Estimated by a model fitted to DFT

Pnnm CuSe2(101) on Pm-3m Ti3AlC(110) / ML-estimated r2SCAN+rVV10 / work of separation: 4.4 J/m²
CdTe(100)/Ca3SiO(100) interface / ML-estimated r2SCAN+rVV10 / work of separation: 1.3 J/m²
Co2MnSi(110)/ZnSe(110) interface / ML-estimated r2SCAN+rVV10 (remark: this method failed a lab check: work of separation) / work of separation: 1.5 J/m²
Mg(10-11)/Li2Se(111) interface / ML-estimated r2SCAN+rVV10 (remark: this method failed a lab check: work of separation) / work of separation: 0.3 J/m²